Compound & Theory & Remark & Valence offset (film less substrate) [eV] \\
\hline
trigonal BaMg2As2(0001) with a tetragonal TlInSe2(100) overlayer & ML-r²SCAN+rVV10 with HSE06 band edges & - & -0.9 \\
tetragonal TeO2(110) with a rhombohedral NaBiO3(0001) overlayer, coincidence cell 2 & ML-r²SCAN+rVV10 with HSE06 band edges & - & -1.4 \\
Pnma GdGaO3(100) on P-3m1 TiS2(0001) & ML-r²SCAN+rVV10 with HSE06 band edges & 4f levels left out & -1.6 \\
monoclinic TiS3(10-1) with an orthorhombic In4Te3(100) overlayer & ML-r²SCAN+rVV10 with HSE06 band edges & - & 0.7 \\
Fm-3m MnS(100) on R-3m RbErS2(0001) & ML-r²SCAN+rVV10 with HSE06 band edges & 4f levels left out & -2.1 \\
cubic KZnF3(100) with a rock-salt MgO(100) overlayer & ML-r²SCAN+rVV10 with HSE06 band edges & - & 1.9 \\
pyrite-type RuTe2(100) with a cubic SiC2N4(100) overlayer & ML-r²SCAN+rVV10 with HSE06 band edges & - & -1.3 \\
cubic Gd2O3(110) with a tetragonal CdZnTe2(112) [zincblende (110)] overlayer & ML-r²SCAN+rVV10 with HSE06 band edges & 4f levels left out & 1.9 \\
P4/nmm BiOF(001) on Pca21 ZrO2(100) & ML-r²SCAN+rVV10 with HSE06 band edges & - & -0.2 \\
cubic BaSnO3(100) with a tetragonal AgAuF4(100) overlayer & ML-r²SCAN+rVV10 with HSE06 band edges & - & 0.1 \\
cubic SrF2(110) with a tetragonal CuAlSe2(110) overlayer & ML-r²SCAN+rVV10 with HSE06 band edges & - & 5.2 \\
Fd-3m C(111) on P3121 BaZnO2(01-12) & ML-r²SCAN+rVV10 with HSE06 band edges & - & 0.5 \\
cubic BaS(100) with a cubic SrTe(100) overlayer & ML-r²SCAN+rVV10 with HSE06 band edges & - & 1.1 \\
thortveitite-type In2Si2O7(010) with a cubic NaBr(100) overlayer & ML-r²SCAN+rVV10 with HSE06 band edges & - & 0.7 \\
monoclinic ZrS3(001) with an orthorhombic Zn2SnO4(100) [spinel (110)] overlayer, coincidence cell 2 & ML-r²SCAN+rVV10 with HSE06 band edges & - & -0.1 \\
cubic GaN(111)A with a cubic KTaO3(100) overlayer & ML-r²SCAN+rVV10 with HSE06 band edges & - & -1.8 \\